Machine-learning estimates, not calculations

{"formula": "I4/mmm In(101) on Pm-3m NdB6(111)", "xc": "surrogate r²SCAN+rVV10", "work of separation [J/m²]": 1.01}
{"formula": "C2/m Nb2Se(001) on P63/mmc Ho(10-11)", "xc": "surrogate r²SCAN+rVV10", "work of separation [J/m²]": 2.21}
{"formula": "film of NiSb(10-10) on IrSi(011)", "xc": "surrogate r²SCAN+rVV10", "work of separation [J/m²]": 1.68}
{"formula": "film of SrGa4(101) on KTaO3(100)", "xc": "surrogate r²SCAN+rVV10", "remark": "this method failed a lab check: work of separation", "work of separation [J/m²]": 0.6}
{"formula": "P63/mmc Zr2InN(0001) on C2/c Ta2O5(100)", "xc": "surrogate r²SCAN+rVV10", "remark": "this method failed a lab check: work of separation", "work of separation [J/m²]": 2.95}
{"formula": "film of Cu(100) on TiTc(110)", "xc": "surrogate r²SCAN+rVV10", "work of separation [J/m²]": 4.11}
{"formula": "film of Mo2N(001) on ThSe(100)", "xc": "surrogate r²SCAN+rVV10", "work of separation [J/m²]": 2.14}
{"formula": "film of CoGa(110) on AlGaN2(100) [wurtzite (11-20)]", "xc": "surrogate r²SCAN+rVV10", "remark": "this method failed a lab check: work of separation", "work of separation [J/m²]": 1.5}
{"formula": "film of Mg(0001) on SrMg2Bi2(10-11)", "xc": "surrogate r²SCAN+rVV10", "remark": "this method failed a lab check: work of separation", "work of separation [J/m²]": 0.62}
{"formula": "film of Pb(100) on ScGe(001)", "xc": "surrogate r²SCAN+rVV10", "work of separation [J/m²]": 1.13}
{"formula": "film of Pd7Se4(010) on SnO(001)", "xc": "surrogate r²SCAN+rVV10", "remark": "this method failed a lab check: work of separation", "work of separation [J/m²]": 1.23}
{"formula": "film of CuAl2(110) on NbSi2(0001)", "xc": "surrogate r²SCAN+rVV10", "work of separation [J/m²]": 3.24}
{"formula": "film of YZn(100) on TiRe(100)", "xc": "surrogate r²SCAN+rVV10", "work of separation [J/m²]": 4.11}
{"formula": "film of MoP2(010) on ZrGe(001)", "xc": "surrogate r²SCAN+rVV10", "work of separation [J/m²]": 1.72}
{"formula": "R-3m GeSb2Te4(0001) on P21/c PrCuS2(001)", "xc": "surrogate r²SCAN+rVV10", "work of separation [J/m²]": 0.3}
{"formula": "film of MgB2(0001) on AlInP2(112) [zincblende (110)]", "xc": "surrogate r²SCAN+rVV10", "remark": "this method failed a lab check: work of separation", "work of separation [J/m²]": 2.12}
{"formula": "film of NbIr(100) on NaCl(110)", "xc": "surrogate r²SCAN+rVV10", "remark": "this method failed a lab check: work of separation", "work of separation [J/m²]": 0.92}
{"formula": "film of FePt(001) on Ir2Si(001)", "xc": "surrogate r²SCAN+rVV10", "work of separation [J/m²]": 4.27}
{"formula": "film of LaCu2(10-10) on LaInO3(100)", "xc": "surrogate r²SCAN+rVV10", "remark": "this method failed a lab check: work of separation", "work of separation [J/m²]": 2.19}
{"formula": "film of MgAu(110) on cubic La(110)", "xc": "surrogate r²SCAN+rVV10", "work of separation [J/m²]": 1.81}
{"formula": "I4/mcm CuAl2(101) on Pbca ZnAs(010)", "xc": "surrogate r²SCAN+rVV10", "remark": "this method failed a lab check: work of separation", "work of separation [J/m²]": 1.46}
{"formula": "film of VNi3(101) on PbTe(100)", "xc": "surrogate r²SCAN+rVV10", "remark": "this method failed a lab check: work of separation", "work of separation [J/m²]": 2.56}
{"formula": "Fm-3m CeO2(111) on R-3c Ga2O3(0001)", "xc": "surrogate r²SCAN+rVV10", "work of separation [J/m²]": 0.87}
{"formula": "film of Ta3S2(010) on Pd4Se(110)", "xc": "surrogate r²SCAN+rVV10", "work of separation [J/m²]": 1.81}